These calculated values have been blurred a little, so none is exact

GaN (P63mc), S in interstitial configuration [0], wurtzite; approximate r2SCAN; migration barrier (within the (0 0 1) plane): 1.32 eV